Estimates for ideal, clean interfaces

Compound & Method & Work of separation [J/m²] \\
\hline
VP(10-10) covered by TmIn3(110) & surrogate r2SCAN+rVV10 & 1.9 \\